The following values are all machine-learning estimates of the named functional's results, rather than calculations or measurements. Some random noise has been added.

This section concerns Cu (111) on Cu2O (111) with 1.2e15 O atoms per square centimetre where the two meet (remark: not checked against measurements), whose relaxed adhesion energy (work per area to split the interface, minimized over which surface keeps the impurity) in surrogate r2SCAN is 1.5 J/m^2.
Checked the surrogate HSE06 binding energy (positive if they attract) (between neutral defects) for a pair made of a substitutional Sb dopant and a substitutional H dopant (Sb_Ge–H_Ge) in α-Ge and got about 1.4 eV.
For reference, the surrogate r²SCAN+rVV10 relaxed work of adhesion for Fe (110) in contact with HfC (001) across an interface containing Ti at a dose of 4.0e14 cm^-2 (remark: this method has passed no lab check, and failed one on pairs that react) is about 3.01 J/m^2.
Surrogate HSE06 | silver in an interstitial position complexed with vanadium in an interstitial position in zinc-blende SiGe (chemically ordered alloy) | complex binding energy (> 0 is attractive) for neutral pair from neutral constituents | 1.07 eV
Evaluating the work of separation (relaxed separated slabs minus the joined interface, per unit area, with the impurity on its preferred side) for an overlayer of Sb (0001) on LaGaO3 (120) with 6.1 atoms/nm² of Cl at the buried interface (remark: not checked against measurements) with surrogate r2SCAN gives about 0.4 J/m^2.
Based on surrogate HSE06, the binding energy (positive if they attract) (between neutral defects) for Co on the Ge site complexed with interstitial Zn in zinc-blende Si0.5Ge0.5 (chemically ordered alloy) is estimated at 1.9 eV.
Surrogate HSE06 predicts the pair binding energy for neutral pair from neutral constituents (> 0 is attractive) for a ruthenium interstitial adjacent to a selenium dopant on a phosphorus site in 3C-gallium(III) phosphide to be 0.2 eV.
Turning to the Mo (110)/Mo2N (001) interface with C at 0.69 monolayer coverage (remark: this method has passed no lab check, and failed one on pairs that react), the surrogate r²SCAN+rVV10 relaxed film-substrate work of separation amounts to 3.03 J/m^2.
Next is the complex formed by Al-site Sb and As-site C (Sb<sub>Al</sub>–C<sub>As</sub>) in zinc-blende AlAs, where surrogate HSE06 puts the binding energy of the complex for neutral pair from neutral constituents (energy released on pairing) at 2.0 eV.
Turning to In on Ge's site next to interstitial Mn in diamond-cubic Ge (Fd-3m), the surrogate HSE06 binding energy (energy cost of separating the pair) for neutral defects amounts to about 1.24 eV.
The segregation energy (minimum dopant energy over interface sites minus its energy within the semiconductor) that surrogate r2SCAN assigns to Zn occupying one Ge site at the buried interface of Au-covered Ge (001) (remark: an idealized interface) is -0.7 eV.
Evaluating the binding energy E_b (isolated defects minus complex) for neutral defects for a vanadium substitutional on Si complexed with a Sr substitutional on Ge in zincblende Si0.5Ge0.5 (F-43m, ordered alloy phase) with surrogate HSE06 gives 3.0 eV.
Modelling N on O's site next to interstitial Ti in cubic Sc2O3 (Ia-3) with surrogate HSE06, one finds that the binding energy for neutral defects (energy released on pairing) is about 4.5 eV.
This section concerns interstitial Ru at the interface between NbGe2 and Si (110) (remark: an idealized interface), whose best-site segregation energy (interface minus semiconductor interior) in surrogate r2SCAN is -2.1 eV.
Going by surrogate r2SCAN, the dopant segregation energy for Al at a site normally held by Ge at the interface of SrSi on Ge (001) (remark: an idealized interface) should be -0.9 eV.
For a pair made of a B-on-Si substitution and W at an interstitial site in zinc-blende SiGe (F-43m, no. 216, ordered arrangement of the alloy atoms), the surrogate HSE06 binding energy (positive if they attract) (between neutral defects) is about 1.7 eV.
